Surrogate-model predictions

- diamond cubic Si (space group Fd-3m), extra, interstitial Si atom paired with a Si_i interstitial: ML-predicted HSE06 stabilization energy of the pair in Si_i(0) + Si_i(+1) → Si_i–Si_i(+1) 3.39 eV
- bixbyite In2O3 (space group Ia-3), substitutional Se on the O sublattice beside F replacing an O atom: surrogate HSE06 complex binding energy, F_O(+1) + Se_O(0) → F_O–Se_O(+1) 0.18 eV
- 2H-WS2, As at a site normally held by W as a nearest neighbour of As at a site normally held by W: ML-predicted HSE06 fixed-charge binding energy for As_W(-1) + As_W(0) → As_W–As_W(-1) 0.03 eV
- 3C-SiC (space group F-43m), N-on-C substitution with Fe occupying one C site as its nearest neighbour: surrogate HSE06 binding energy (positive if they attract) (Fe_C(+2) + N_C(+1) → Fe_C–N_C(+3)) -0.72 eV
- Hf0.5Zr0.5O2 in hafnia's polar orthorhombic form, with Hf and Zr in alternate (001) planes, C on O's site next to Re on Hf's site: ML-HSE06 binding energy (positive if they attract) (Fermi level at mid-gap) 1.72 eV
- zinc-blende GaAs, substitutional lanthanum on the gallium sublattice beside a germanium atom occupying a gallium site: ML-HSE06 binding energy, neutral complex from neutral partners 0.06 eV
- β-Ga2O3, vanadium interstitial neighboring yttrium substituting for gallium: ML-HSE06 binding energy (Fermi energy at the conduction band edge, > 0 is attractive) 0.23 eV
- w-AlN, arsenic on the nitrogen site paired with niobium in place of one aluminum atom: surrogate HSE06 binding energy (positive if they attract) (As_N(+2) + Nb_Al(+2) → As_N–Nb_Al(+4)) -1.08 eV